Values estimated by a neural network for known or invented materials.

formula & symmetry & system & method & remark & result \\
\hline
HfLa2Se5 & Pnma, No. 62 & - & ML-DFT-r2SCAN & - & electronic dielectric constant 9.3 \\
Ag3MgKFr4F14 & I4/mmm, No. 139 & - & ML-DFT-HSE06 & - & estimated bandgap 0.34 eV \\
Ir2P on 6H-SiC(000-1) & - & - & ML-r2SCAN with HSE06 band edges & this method failed a lab check & φ_Bn 0.91 eV \\
I-42m Cu2ZnSiTe4 (001)/P21/c La2SiO5 (100) stack & - & - & ML-r2SCAN+rVV10 & this method failed a lab check & work of separation 0.73 J/m² \\
Sm2Mo3O12 (samarium molybdate) & C2/c, No. 15 & - & ML-DFT-r2SCAN & - & electronic dielectric constant 3.94 \\
SnHf4C3 & P63/mmc, No. 194 & - & ML-DFT-PBEsol & - & compression modulus 188 GPa \\
RbMgF3 (rubidium magnesium fluoride) & P63/mmc, No. 194 & Li_Mg, growth conditions giving the lowest defect formation energy & ML-r2SCAN with HSE06 band edges & further charges may be stable & formation energy with the Fermi level at midgap -1.37 eV \\
C18H15Tb5O & P-1, No. 2 & - & ML-r2SCAN+rVV10 & - & electron band mass 2.52 mₑ \\
CaMg3Zn12Te16 & I-4m2 & - & ML-HSEsol & - & estimated bandgap 2.26 eV \\
Zn3Be9Se4S8 & I-42m, No. 121 & V_S^0, S-rich limit & ML-DFT-r2SCAN & - & formation energy 4.49 eV \\
amorphous Co58Zr27P15 & - & - & ML-DFT-r2SCAN & a learned potential made the glass & mass density ρ_m 7.62 g/cc \\
Rb3Bi2Cl9 & P321 & - & ML-r2SCAN+rVV10 & - & estimated bandgap 3.50 eV \\
(31-3)-oriented GaNi surface & C2/m, No. 12 & - & ML-DFT-r2SCAN & - & r²SCAN adsorption energy of H -0.52 eV \\
Po2Se & C2 & - & ML-r2SCAN+rVV10 & - & G-modulus 15.0 GPa \\
Zn2RhY & Cmcm, No. 63 & - & ML-DFT-r2SCAN & - & room-temperature resistivity 31.5 μΩ cm \\
TiSe2 contact to 1L-SnO & - & - & ML-r2SCAN+rVV10 & - & work per unit area to rigidly separate the interface 0.24 J/m² \\